# Neural-network predictions (not calculations)

We ran ML-r²SCAN on Al4CrCu3 [P4/mmm] and found that its Poisson ratio is 0.279.
When GaHfLiTe3 [P2_1/m] is calculated with ML-r2SCAN+rVV10, the Poisson ratio is 0.235.
When Mo3S7 [P1] is calculated with ML-r2SCAN+rVV10, the Poisson ratio is 0.234.
We ran ML-r²SCAN on Ge4LiNaO9 [Pca2_1] and found that its Poisson ratio is 0.258.